ML estimates:

ML-HSE06 run on CsRbTiP₂O₈ (space group P1̄), (100) slab, from the bulk band edges finished: ionization potential = 7.22 eV
ML-r²SCAN+rVV10 with HSE06 band edges run on Pnma La₂TiO₅(001)/P3̄m1 CaMg₂As₂(0001) interface finished: VBO (La₂TiO₅ relative to CaMg₂As₂) = -3.46 eV
an ML model of a dielectric-dependent hybrid + spin-orbit coupling run on KNb₀.₅Sb₀.₅O₃/BiLuO₃ heterostructure, pseudomorphic on La₀.₅Bi₀.₅Al₀.₅Sc₀.₅O₃(001) (remark: this method failed a lab check) finished: VBO (KNb₀.₅Sb₀.₅O₃ relative to BiLuO₃) = -1.64 eV
ML-r2SCAN run on film of HfSi on H-terminated diamond(001) finished: interfacial energy γ = 2.28 J/m^2